Surrogate-model predictions

sapphire (Al2O3), Mn_Al-Na_i associate
functional: ML-estimated DFT-HSE06
remark: shallow levels aren't counted
E_c − ε(3+/2+): 7.73 eV